Neural-network predictions for known or invented materials.

Formula  Symmetry  System  Theory  Remark  Result
amorphous Al50Si47N3 oxide  -  -  ML-r2SCAN meta-GGA  a learned potential made the glass  static dielectric constant 5.79
ZnS  Fm-3m  interstitial S  ML-r²SCAN with HSE06 band edges  further charges may be stable  (+1/0) thermodynamic transition level above the valence band edge 0.56 eV
Co (0001) deposited on V2O5 (001)  -  -  ML-r²SCAN+rVV10  this method failed a lab check  work of separation W_sep 1.27 J m⁻²
tetragonal TiAlN2 (110) [rock salt (100)] contact to hexagonal Li3As (0001)  -  -  ML-r²SCAN+rVV10 with HSE06 band edges  this method failed a lab check  n-type barrier height -0.07 eV